Compound & Method & Unrelaxed work of separation [J/m²] \\
\hline
monolayer WS2 on TiN(100) & ML-r2SCAN+rVV10 & 0.66 \\
Co (0001)–PtSe2 monolayer interface & ML-r2SCAN+rVV10 & 1.48 \\
Rh (100)–MoS2 monolayer interface & ML-r2SCAN+rVV10 & 1.91 \\
Bi (0001)–HfS2 monolayer interface & ML-r2SCAN+rVV10 & 0.29 \\
ZrSiSe–HfSe2 monolayer interface & ML-r2SCAN+rVV10 & 0.26 \\
Zn (10-10)–WSSe monolayer (Se side down) interface & ML-r2SCAN+rVV10 & 0.40 \\
Zn (10-10)–SnS monolayer interface & ML-r2SCAN+rVV10 & 0.52 \\
VN (100)–PtS2 monolayer interface & ML-r2SCAN+rVV10 & 0.95 \\
Ru (0001)–MoSi2N4 monolayer interface & ML-r2SCAN+rVV10 & 0.50 \\
TiN (110)–ZrS3 monolayer interface & ML-r2SCAN+rVV10 & 2.94 \\
monolayer arsenene on Pd(110) & ML-r2SCAN+rVV10 & 2.64 \\
Pt3Sn (111)–ZrS3 monolayer interface & ML-r2SCAN+rVV10 & 0.86 \\
IrTe2–ZrNCl monolayer interface & ML-r2SCAN+rVV10 & 0.22 \\
monolayer PdSe2 on VTe2 & ML-r2SCAN+rVV10 & 0.27 \\
Cr (110)–Bi2Se3 monolayer interface & ML-r2SCAN+rVV10 & 5.02 \\
monolayer PtSe2 on Td-MoTe2 & ML-r2SCAN+rVV10 & 0.28 \\
TaC (100)–SnS monolayer interface & ML-r2SCAN+rVV10 & 0.83 \\
monolayer GaTe on TaC(100) & ML-r2SCAN+rVV10 & 0.56 \\
monolayer PtSe2 on Ga(010) & ML-r2SCAN+rVV10 & 0.87 \\
Fe (100)–MoTe2 monolayer interface & ML-r2SCAN+rVV10 & 1.21 \\
monolayer Sb2Te3 on Td-WTe2 & ML-r2SCAN+rVV10 & 0.26 \\
monolayer PtTe2 on VS2 & ML-r2SCAN+rVV10 & 0.34 \\
Pt (111)–MoSi2N4 monolayer interface & ML-r2SCAN+rVV10 & 0.55 \\
monolayer TiS3 on Fe(110) & ML-r2SCAN+rVV10 & 3.70 \\